Co₂Sb₄Te₃Se₉ in Cm; ML-r2SCAN and r2SCAN+rVV10; ε(0): 47.9
strontium fluoride Sr₂F₅ in R-3m; ML-r2SCAN; ε(0): 11.8
beryllium vanadium bismuth oxide BeV₂Bi₁₄O₃₃ in P1; ML-r2SCANh; ε(0): 29.9
calcium lead oxide Ca₂PbO₄ in Pbam; ML-PBE0; ε(0): 13.7
ZnTa2O6 in Cmmm; ML-r2SCAN0; ε(0): 53.6
yttrium sodium oxide YNaO₄ in C2; ML-r2SCAN+U and HSE06; ε(0): 8.1
NaNbO3 in P21/m; ML-r2SCAN; ε(0): 11.2
BaCO₃ in Pnma; ML-r2SCAN; ε(0): 7.5
Y2MgHfO6 in R3; ML-r2SCAN; ε(0): 15.7
iron gallium oxide Fe₂GaO₄ in C2/c; ML-r2SCAN+U and HSE06; ε(0): 15.2
Ca2BiIrO8 in P3m1; ML-r2SCAN; ε(0): 24.0
Sc₃SbSe₆ in P-1; ML-r2SCAN and r2SCAN+rVV10; ε(0): 27.2